Estimates for ideal, clean interfaces

- R3m NiS(11-20) on I41/amd TiO2(112): estimated r²SCAN+rVV10 (remark: this method failed a lab check: work of separation) work of separation 0.33 J/m²
- I4/mcm BaTe2(112) on I-42d MgGeAs2(110): estimated r²SCAN+rVV10 work of separation 0.53 J/m²
- Fm-3m ZrN(100) on P42/mnm MgTa2O6(100): estimated r²SCAN+rVV10 (remark: this method failed a lab check: work of separation) work of separation 1.29 J/m²
- R3̄m Sb(0001) on top of P3̄m1 NiTe₂(0001): estimated r²SCAN+rVV10 work of separation 0.39 J/m²
- P6₃/mmc Zr₂InN(0001) on top of P4/mmm CuAu(101): estimated r²SCAN+rVV10 work of separation 3.83 J/m²
- film of Ca(111) on anti-rutile-type Ti₂N(111): estimated r²SCAN+rVV10 (remark: this method has passed no lab check, and failed one on pairs that react) work of separation 1.66 J/m²
- P63/mmc ZrNi3(0001) on P-421m BaTe3(100): estimated r²SCAN+rVV10 (remark: this method failed a lab check: work of separation) work of separation 2.24 J/m²
- Pnnm NiSb₂(110) on top of I4/mcm CoSn₂(101): estimated r²SCAN+rVV10 work of separation 1.67 J/m²